Properties predicted by machine learning for known or invented materials:

LaPd5 contact on 4H-SiC (0001) by ML-r2SCAN with HSE06 band edges (remark: this method failed a lab check) -> electron barrier 1.44 eV
Ge1 Si1 Te3 (space group #146) by ML-r2SCAN+rVV10 -> estimated band gap 1.03 eV
La4 Si1 Te3 (space group #139) by ML-r2SCAN+rVV10 -> formation energy -1.62 eV per atom
Li2Sn2S5 (space group Imm2) by ML-r2SCAN+rVV10 -> shear modulus 17.1 GPa
Co1 O2 Y1 (space group #194), Co vacancy by ML-r2SCAN with HSE06 band edges (remark: further charges may be stable) -> transition level above valence band (0/-1) 0.73 eV
Tl (0001)/GeO2 (100) (rutile structure) stack by ML-r2SCAN+rVV10 (remark: this method failed a lab check) -> work of separation 0.54 J/m²
P63/mmc PdTe(0001) on F-43m AlSb(111)B, fit 2 by ML-r2SCAN+rVV10 with HSE06 band edges (remark: this method failed a lab check) -> electron barrier 1.14 eV
Ga2 Ge1 Te1 (space group #26) by ML-r2SCAN+rVV10 -> shear modulus 33.0 GPa
Fe2 Ni2 Pt9 Rh7 (space group #13) by ML-DFT (r2SCAN) -> shear modulus 105 GPa
Mg1 Pd4 Sc2 Sn1 (space group #107) by ML-DFT (LDA) -> estimated band gap 0.00 eV
As2 F8 Sn1 (space group #14), Sn vacancy, in the growth that favours it most by ML-r2SCAN with HSE06 band edges (remark: further charges may be stable) -> formation energy with Fermi level in mid gap 0.10 eV
silica (space group #9), Sn on the Si site by ML-DD-RSH-CAM (remark: further charges may be stable) -> transition level above valence band (0/-1) 8.70 eV
Be1 Cl1 F3 Zn1 (space group #141) by ML-DFT (r2SCAN) -> hole mass 3.9 m_e
O4 Sr1 V1 Y1 (space group #107) by ML-r2SCAN+U and HSE06 -> electronic permittivity 4.29
Mg7Mn8ZnS16 (space group P-4m2) by ML-r2SCAN+rVV10 and HSE06 -> static dielectric constant 7.0
Au3 Bi1 O6 (space group #160), native Bi interstitial by ML-r2SCAN with HSE06 band edges (remark: further charges may be stable) -> transition level above valence band (+1/0) 1.74 eV
TiC contact on Ge (001) by ML-DFT (r2SCAN) -> interface energy 0.96 J/m²
YSi on AlAs(110) by ML-DFT (r2SCAN) -> interface energy -0.23 J/m²
Mg6Zr3Al7Ru3 (space group F-43m), neutral Ru vacancy, Ru-rich by ML-DFT (r2SCAN) -> formation energy 2.60 eV
Hf2 N3 V2 (space group #12), (001) face by ML-RPBE -> adsorption energy of CO by RPBE -2.01 eV
Ni1 Pr1 Pt1 (space group #216) by ML-r2SCAN+rVV10 -> bulk modulus 127 GPa
TaIr (space group P4/mmm), (101) surface by ML-DFT (r2SCAN) -> work function 4.62 eV
Bi1 C1 Ga1 O5 (space group #14), (011) face by ML-DFT (r2SCAN) -> surface energy 0.61 J/m²
double-layer Ni3WSe8 by ML-r2SCAN+rVV10 (remark: this method failed a lab check) -> work of separation 0.357 J/m²